{"formula": "IrMo2Ta3", "sg": "P4/mmm", "xc": "ML-r²SCAN, from the Fermi surface", "average plasma frequency [eV]": 4.47}
{"formula": "Co15Ga12InSr2", "sg": "Pmmn", "xc": "ML-r²SCAN", "ħω_p [eV]": 2.25}
{"formula": "Ga3Ba2Ge2", "sg": "C2/m", "xc": "ML-r²SCAN", "ħω_p [eV]": 3.34}
{"formula": "Ag6Ni2TcZn6Ge", "sg": "P-6", "xc": "ML-r²SCAN", "ħω_p [eV]": 4.30}